Surrogate-model predictions for materials that may not exist:

formula	symmetry	case	theory	remark	result
Rb2CaCd2S4	C2/m	-	ML-r²SCAN+rVV10	without LO-TO splitting	highest zone-center phonon frequency 319 cm⁻¹
HfTiNi2Ge2Ir2	R3	-	ML-PBEsol	-	bulk modulus 204 GPa
a-ZrO2 covered by Fe3W	-	-	ML-r2SCAN	a learned potential made the glass; this method failed a lab check	effective work function 4.24 eV
Sb9Te84Se7 glass	-	-	ML-r²SCAN+rVV10	a learned potential made the glass	Young's modulus 19.4 GPa
Ta0.52Si0.45Al0.03O1.341N0.603 glass	-	-	ML-r2SCAN	a learned potential made the glass	predicted gap with tail states 2.46 eV
La0.38Zr0.35Si0.27O1.527N0.189 glass	-	-	ML-r2SCAN	a learned potential made the glass	static dielectric constant 19.3
RbCeSnSe4	P4/nbm	-	an ML model of a calculation of effective masses (r²SCAN on HSE06's structure, without spin-orbit coupling)	-	mean hole mass 21.5 mₑ
Mn2Fe3F13	I-42m	-	ML-r²SCAN+U+rVV10	-	predicted band gap 1.98 eV
C18H15N3O4	P-1	-	ML-r²SCAN+rVV10	-	hole mass 9.7 m_e
TaMn2Cd3Cu4O15	P1	-	ML-r²SCAN+U	-	mean electron effective mass 4.7 electron masses
Mg2Cu2O5	Pna2_1	-	ML-r²SCAN+U+rVV10	-	formation energy -1.65 eV per atom
LaAuS2 (3 1 0) surface	Pnnm	from the bulk band edges	ML-r²SCAN+rVV10	-	ionization potential 5.49 eV
Zr2ZnAs (0 2 1) surface	Cmcm	-	ML-r2SCAN	-	surface energy 1.52 J/m²
Ag2MgSnS4	P-42m	absolute temperature 300 K	ML-r2SCAN	-	isotopically pure lattice thermal conductivity 1.06 W/(m K)
BaZrO3(110)/Ca3SnO(110)	-	-	ML-r²SCAN+rVV10 with HSE06 band edges	-	valence offset (film less substrate) -4.93 eV
ZrO(SO4)	Pnma	-	ML-HSE06	-	electronic permittivity 2.88
a-ZrO2 covered by Ti3Tl, with 7 interfacial O atoms per nm²	-	-	ML-r2SCAN	a learned potential made the glass	unrelaxed work of separation 3.44 J/m²
a-HfO2 covered by WMn	-	-	ML-r2SCAN	a learned potential made the glass	unrelaxed work of separation 2.98 J/m²
K3WF8	Cmc21	at 300 K	ML-r²SCAN+U	-	isotopically pure lattice thermal conductivity 0.70 W/(m K)
Sn12Te5S15O4	Cm	-	ML-r²SCAN+rVV10	-	shear modulus 17.5 GPa
Sr4GeSbI (1 1 0) surface	I-4m2	-	ML-r2SCAN	-	surface energy 0.52 J/m²
Fr2Ba4NiIn4Si29	I-4	-	ML-r2SCAN	-	shear modulus 48.0 GPa
FeV2S4	Cm	-	ML-r2SCAN	without LO-TO splitting	highest zone-center phonon frequency 381 cm⁻¹
Ba3SrCu4Ge4	R-3m	-	ML-r2SCAN	-	bulk modulus 49.2 GPa